| Compound | Space group | Method | Heat of formation [eV/atom] |
|---|---|---|---|
| SrPdAl2Ge | #107 | ML-r²SCAN | -0.71 |
| MgMoCo2P2 | #11 | ML-r²SCAN | -0.56 |